Estimates, from a fitted model

For each compound: ML-estimated lattice thermal conductivity [W/(m K)]; ML-estimated Debye temperature θ_D [K]
SiAs2Cl5, 1.04 150
SiBiS3, 1.80 220
Yb10In6Pb, 1.70 180
Zn2CdSiSn2As6, 5.3 270
Ca2Mg2P3, 3.62 440
tetragonal CuBiSeCd (P4/nmm), 1.45 160
Mg2SmAs2, 5.9 340
CaBe2Bi2, 5.8 240
Mg3Eu6Bi2As8, 1.18 210
MgTiSb2Pd2, 3.20 280
CuSnSb, 2.45 210
Ag0.7InZn0.3Se2, 0.87 180
Cu0.14Ag0.86InTe2, 1.24 160
Ta0.068Nb0.782CoSb, 3.68 360
orthorhombic Al2Ca5P6 (Pbam), 2.77 420
Cu0.01Bi1.7Sc0.3Te2S, 0.73 170